Task: estimate the ML-DFT-r2SCAN result for the (210) facet of Ag$_3$Au$_3$In [Cm].
Answer: γ$_{surf}$ 0.86 J/m^2

Task: estimate the ML-DFT-r2SCAN result for W3Re on amorphous Al2O3 (remark: a learned potential made the glass).
Answer: unrelaxed W$_{sep}$ 2.52 J/m^2

Task: estimate the ML-DFT-HSE06 result for Fr$_2$Ni(SeO$_4$)$_2$·6H$_2$O [P2$_1$/c].
Answer: predicted band gap 5.50 eV

Q: What does ML-r2SCAN+rVV10 give for Zr$_3$CSb [Cmcm]?
A: The ΔE$_f$ is -0.92 eV atom⁻¹.

Q: What does ML-r2SCAN with HSE06's shift give for a-Bi$_{72}$Ga$_9$Ge$_8$Se$_{11}$ (remark: a learned potential made the glass; this method failed a lab check)?
A: The predicted Tauc optical gap is 0.71 eV.

Task: estimate the ML-HSE06 + spin-orbit coupling result for In0.25Ga0.75As0.25Sb0.75/Al0.8125Ga0.1875As0.0625Sb0.9375 on InAs(001) (remark: this method failed a lab check).
Answer: band offset VBM(In$_{0.25}$Ga$_{0.75}$As$_{0.25}$Sb$_{0.75}$) − VBM(Al$_{0.8125}$Ga$_{0.1875}$As$_{0.0625}$Sb$_{0.9375}$) 0.31 eV

Q: What does ML-DFT-HSE06 give for LiBa4AuO6 [I41/amd]?
A: The electronic dielectric constant is 4.12.

Q: What does ML-r2SCAN+rVV10 give for Mg(0001) on B-ended Ta2B(001) (CuAl2 structure) (remark: this method failed a lab check)?
A: The work of separation (WoS) is 2.48 J/m^2.

Q: What does ML-r2SCAN on a learned potential's paths give for vacancy-mediated zirconium self-diffusion in Y$_2$Zr$_2$ZnO [I4/mmm] (path: the easiest)?
A: The diffusion barrier is 1.30 eV.

Task: estimate the ML-DFT-HSE06 result for Pr$_2$PaBr$_5$Cl$_5$ [P2$_1$/m] (remark: 4f levels left out).
Answer: predicted band gap 2.93 eV

Q: What does ML-DFT-r2SCAN give for TiV$_3$CuNiP$_3$ [P4/nmm]?
A: The free-carrier plasma frequency is 2.08 eV.

Task: estimate the ML-DFT-r2SCAN result for Co$_4$SiNi$_2$Sn$_2$ [P3m1].
Answer: ΔE$_f$ -0.04 eV atom⁻¹